According to ML-DFT-HSE06, calcium thiosilicate (Ca$_{2}$SiS$_{4}$) (#62) has an optical dielectric constant of 3.98.
According to ML-r2SCAN+rVV10 with HSE06 band edges, a magnesium-on-tin substitution (Mg$_{\mathrm{Sn}}$) in SnGaCsTe$_{4}$ (#85) (remark: further charges may be stable) has an E(0/-) - E$_{VBM}$ of 0.39 eV.
According to ML-r2SCAN with HSE06 band edges, the ZnSe(001)/TaPd$_{3}$ interface (remark: this method failed a lab check) has an electron injection barrier of 1.22 eV.
At the ML-HSE06 on a learned potential's paths level, scandium vacancy (V$_{\mathrm{Sc}}$) diffusion in Sn$_{2}$Sc$_{2}$O$_{7}$ (#227) (ion charge: 3, path: the easiest) shows a migration barrier of 2.23 eV.